Calculated results with some random noise added

[approximate HSE06] alpha-Al2O3 (R-3c), single Zn atom replacing Al and a single Zn atom replacing Al on neighbouring sites: binding energy of the complex formed via Zn_Al(0) + Zn_Al(+1) → Zn_Al–Zn_Al(+1) = 0.68 eV